Learned estimates of DFT results (not calculations)

[ML-r2SCAN+rVV10] AlInSnSr (space group R-3m): reflectance (λ = 650 nm) = 55.0 %
[ML-DFT-r2SCAN] NbGa3Ni6GeRh4 (space group R3m): reflectance (λ = 650 nm) = 57.5 %
[ML-DFT-r2SCAN] Au2Ca2Zn3 (space group C2/m): reflectance (λ = 650 nm) = 69.9 %
[ML-DFT-r2SCAN] ZrMo2Tm3 (space group P4/mmm): reflectance (λ = 650 nm) = 56.7 %
[ML-DFT-r2SCAN] PdRuTi2 (space group P4/mmm): reflectance (λ = 650 nm) = 49.2 %
[ML-DFT-r2SCAN] La2Pd5P2 (space group P63mc): reflectance (λ = 650 nm) = 49.3 %
[ML-DFT-r2SCAN] Al10CaNi2 (space group Cmcm): reflectance (λ = 650 nm) = 69.4 %
[ML-DFT-r2SCAN] AgGa4Mg2Zr3 (space group P-4m2): reflectance (λ = 650 nm) = 52.4 %